Within ML-DFT (LDA), Hf24MgH8W9C8N3 [#38] is found to have a formation energy per atom of -0.7 eV/atom.
GaAs0.25Sb0.75/Hg0.1875Cd0.8125S on InP(110) was studied in ML-HSE06+SOC (remark: this method failed a lab check), where its ΔEc (Hg0.1875Cd0.8125S relative to GaAs0.25Sb0.75) equals -0.8 eV.
Within ML-r2SCAN+rVV10, R-3m Sb(01-15) on F-43m CuCl(110) (remark: this method failed a lab check) is found to have a work of separation of 0.4 J/m².
amorphous (Al0.67Y0.33)2O3 was studied in ML-r2SCAN+rVV10 (remark: a learned potential made the glass), where its Young's modulus (Y) equals 129 GPa.
LuCrO2(OH)2 [I41/acd] was studied in ML-r2SCAN+U, where its shear modulus G equals 73 GPa.
Within ML-r2SCAN+rVV10, amorphous As22Ga22Te56 (remark: a learned potential made the glass) is found to have a volumetric mass density of 5.3 g/cm3.
Within ML-DFT-r2SCAN, amorphous boron-carbon (21 at.% B and 79 at.% C) (remark: a learned potential made the glass; the modulus is about 15% above a fully relaxed glass's) is found to have a Young's modulus (Y) of 223 GPa.
Within an ML model of a learned potential, amorphous Si-Al-La-O (cation ratio Si:Al:La = 73:20:7) is found to have a volumetric mass density of 2.6 g/cm3.